Estimates for ideal, clean interfaces

When the TaON(100)/BAs(110) interface is calculated with ML-r²SCAN+rVV10, the work of separation W_sep is 1.85 J/m^2. We ran ML-r²SCAN+rVV10 on Pm-3m TmAu(100) on P213 RhSi(100) and found that its work of separation W_sep is 3.37 J/m^2. When the Cu₃Al(001)/SrCO₃(100) interface is calculated with ML-r²SCAN+rVV10 (remark: this method failed a lab check: work of separation), the work of separation W_sep is 0.86 J/m^2. We ran ML-r²SCAN+rVV10 on the YGe₃(001)/Cd(0001) interface and found that its work of separation W_sep is 1.17 J/m^2. When the TbMg(100)/RbLaO₂(101̄4) interface is calculated with ML-r²SCAN+rVV10 (remark: this method failed a lab check: work of separation), the work of separation W_sep is 1.51 J/m^2. We ran ML-r²SCAN+rVV10 on the TiC(100)/NbO(100) interface and found that its work of separation W_sep is 4.9 J/m^2. When P42/mnm MoO2(100) on I41md TaAs(101) is calculated with ML-r²SCAN+rVV10, the work of separation W_sep is 1.47 J/m^2. When the Hf₃Ge(100)/IrGe(011) interface is calculated with ML-r²SCAN+rVV10, the work of separation W_sep is 4.21 J/m^2. When the LiZnN(110)/tetragonal BaTiO₃(110) interface is calculated with ML-r²SCAN+rVV10, the work of separation W_sep is 1.22 J/m^2. When P-6m2 NbN(10-10) on Pm-3m ScAl3(110) is calculated with ML-r²SCAN+rVV10, the work of separation W_sep is 2.87 J/m^2. We ran ML-r²SCAN+rVV10 on Ta(110) bonded to Sr-terminated SrMoO₃(001) (remark: this method has passed no lab check, and failed one on pairs that react) and found that its work of separation W_sep is 1.74 J/m^2. We ran ML-r²SCAN+rVV10 on P-6m2 GaSe(0001) on R-3m Bi2Se3(0001) and found that its work of separation W_sep is 0.23 J/m^2. When the FeNi(001)/Ba₂OTe(001) interface is calculated with ML-r²SCAN+rVV10 (remark: this method failed a lab check: work of separation), the work of separation W_sep is 0.63 J/m^2. When the orthorhombic perovskite BaTiO₃(100)/SrSnO₃(010) interface is calculated with ML-r²SCAN+rVV10, the work of separation W_sep is 3.01 J/m^2. We ran ML-r²SCAN+rVV10 on the NdMg₂(111)/Ho(0001) interface and found that its work of separation W_sep is 2.42 J/m^2. When the SrCuAs(101̄0)/GaSb(100) interface is calculated with ML-r²SCAN+rVV10, the work of separation W_sep is 1.24 J/m^2. When Pb(001) bonded to BiOCl(001) is calculated with ML-r²SCAN+rVV10 (remark: this method failed a lab check: a work of adhesion's change between two substrates), the work of separation W_sep is 0.33 J/m^2. When the monoclinic MoTe₂(001)/TaS₂(0001) interface is calculated with ML-r²SCAN+rVV10, the work of separation W_sep is 0.35 J/m^2. When the NbSi₂(0001)/TiAl(101) interface is calculated with ML-r²SCAN+rVV10, the work of separation W_sep is 4.19 J/m^2. We ran ML-r²SCAN+rVV10 on the CuAl₂(110)/BaF₂(110) interface (remark: this method failed a lab check: work of separation) and found that its work of separation W_sep is 0.84 J/m^2. When the Fe₃Al(100)/ScRh₃(111) interface is calculated with ML-r²SCAN+rVV10, the work of separation W_sep is 4.19 J/m^2. When the NdCd(100)/Zr₃O(101̄1) interface is calculated with ML-r²SCAN+rVV10, the work of separation W_sep is 2.69 J/m^2. When CuPd(110) bonded to 4H-structured SiC(101̄0) is calculated with ML-r²SCAN+rVV10 (remark: this method failed its lab check), the work of separation W_sep is 3.14 J/m^2. When the FePd(101)/Co₂FeSi(110) interface is calculated with ML-r²SCAN+rVV10, the work of separation W_sep is 3.5 J/m^2.